Machine-learning estimates for known or invented materials (not simulated directly):

Within ML-r2SCAN, a-Al0.51Se0.39Ge0.1 (remark: a learned potential made the glass) is found to have a low-frequency dielectric constant of 11. Fe0.65B0.25Cr0.1 amorphous alloy was studied in ML-r2SCAN (remark: a learned potential made the glass), where its mass per unit volume equals 7.1 g/cm³. BaB4O6F2 [Cc] was studied in ML-r2SCAN, where its formation energy equals -2.9 eV atom⁻¹. Within ML-r2SCAN, La2 Ni1 Si3 [Fmmm] is found to have a Drude plasma frequency of 2.7 eV. Within ML-r2SCAN+rVV10, Ag2 Be1 In2 Mg3 S8 [I-42m] is found to have a mean linear CTE at 300 K of 5 ppm/K. the chalcopyrite-type BeSiP2(110) surface was studied in ML-RPBE, where its N adsorption energy (RPBE) equals 0.7 eV. Mg1 Mn2 S2 Se8 Zn7 [I-4] was studied in ML-HSE06, where its electronic part of the relative permittivity (εel) equals 5.6. Within ML-r2SCAN, amorphous Ta42Si37Hf21 oxide (remark: a learned potential made the glass) is found to have a low-frequency dielectric constant of 10. The (100) surface of Fe7Rh(AsO4)8 [P1] was studied in ML-r2SCAN+U, where its specific surface energy equals 0.5 J m-2. Within ML-r2SCAN+rVV10, the ordered In0.2Al0.8P(10-3) surface [P21] is found to have an ionization potential (IP) of 5.9 eV. R-3 Ba2BiSbO6(10-14) on Pmn21 Cu3AsS4(010) was studied in ML-r2SCAN+rVV10 (remark: this method failed a lab check), where its ideal work of separation equals 0.8 J m-2. Cr2 Mo1 O4 [P21/c] was studied in ML-r2SCAN+U (remark: without LO-TO splitting), where its highest phonon wavenumber at q = 0 (without LO–TO splitting) equals 684 cm^-1. the vanadium tetrasulfide (11-1) [C2/c]/VFeSb (110) [F-43m] heterojunction was studied in ML-r2SCAN+rVV10 with HSE06 band edges, where its valence-band offset (film minus the substrate) equals 0.0 eV. Within ML-r2SCAN+rVV10, Mg1 Sr2 Zr1 [Pm] is found to have a predicted bandgap energy of 0.0 eV. Al1 Mg1 Mn2 O9 V2 [P21/c] was studied in ML-r2SCAN, where its mean linear CTE at 300 K equals 7 ppm/K. Migration of the Zn vacancy in ordered ZnTe0.75Se0.25 [P-43m] (ion charge: 2, path: the easiest) was studied in ML-r2SCAN+rVV10 on a learned potential's paths, where its migration barrier Em equals 1.1 eV.